These calculated values have been blurred a little, so none is exact

Compound & Case & Theory & Binding energy at E_F = mid-gap [eV] \\
\hline
low quartz (SiO2) & zirconium replacing a silicon atom next to an O_i interstitial & approximate HSE06 & 0.5 \\